# Approximate values from a learned model for materials that may not exist (not calculations)

P4/nmm BaZrN2(001) on P63mc ZnO(10-10) | ML-r2SCAN+rVV10 with HSE06 band edges | CBO (BaZrN2 relative to ZnO): 1.0 eV
orthorhombic Sb2Se3(100)/cubic Th3P4(110) heterointerface | ML-r2SCAN+rVV10 with HSE06 band edges | CBO (Sb2Se3 relative to Th3P4): 0.5 eV